Rough figures, taken from calculations and perturbed at random

formula, system, functional, transition level below conduction band (-3/-4) [eV]
monoclinic HfO2, C on the O site next to Sr substituting for Hf, approximate HSE06, 1.67